A fitted model's guesses for materials that may not exist (not simulated directly):

formula & symmetry & method & estimated band gap [eV] \\
\hline
Ag7IrF12 & P-1 & ML-DFT-HSE06 & 0.72 \\